Machine-learning estimates for known or invented materials (not first-principles results):

formula & method & free energy of solute segregation to grain boundaries [eV] \\
\hline
Na-doped Au at 450 K & ML-r2SCAN meta-GGA & -0.3 \\
Be-doped Cu at 700 K & ML-r2SCAN meta-GGA & -0.4 \\
Te-doped Al at 400 K & ML-r2SCAN meta-GGA & -1.1 \\
Ga in Cu at 700 K & ML-r2SCAN meta-GGA & -0.2 \\